- GdYV2In2As2O16 [I-4m2, No. 119]: ML-r²SCAN n 2.0
- Sr2MnTe2F2 [P-4m2, No. 115]: ML-HSE06 n 2.2